formula; functional; remark; work of separation [J/m²]
FeS2(100)/VFeSb(100) junction; ML-r2SCAN+rVV10; this method failed a lab check; 2.42